Learned estimates of DFT results for real and hypothetical materials (not first-principles results)

triclinic C8H10Cl3AsSn (P-1, #2) by ML-r²SCAN+rVV10 shifted to the HSE06 gap → lowest photon energy with direct absorption coefficient α_dir ≥ 10 μm⁻¹ 4.1 eV